Predictions of a model fitted to DFT (not simulated directly):

compound; symmetry; system; functional; remark; result
orthorhombic Cs2MnTiSe4; Fddd, #70; -; ML-DFT-HSE06; -; high-frequency relative permittivity 4.25
calcium titanate-type magnesium aluminum oxide; -; aluminum antisite on the magnesium site, at the defect's most favorable μ limit; ML-r2SCAN with HSE06 band edges; further charges may be stable; defect formation energy E^f for a mid-gap Fermi level 0.35 eV